Estimated by a model fitted to DFT

1. c-BN, Ca on B's site next to Ta on B's site: ML-estimated HSE06 neutral-state association energy 4.39 eV